Approximate values from a learned model for materials that may not exist:

## MgPd(100) grown on YB2(10-11)
ML-r²SCAN+rVV10 results
remark: this method failed a lab check
work of separation per unit area: 3.16 J/m^2

## Na4Zr2TiO4(GeO3)4 in C2/c, #15
ML-DFT-r2SCAN results
mh*: 5.7 m₀

## Mg2VO4Cl in P4/n, #85
ML-DFT-r2SCAN results
remark: without LO-TO splitting
highest-frequency Γ mode without LO–TO splitting: 930 1/cm

## La3SmCr4O12 in Pm, #6
ML-r²SCAN+U, with HSE06's ε∞ results
static dielectric constant ε0: 20.2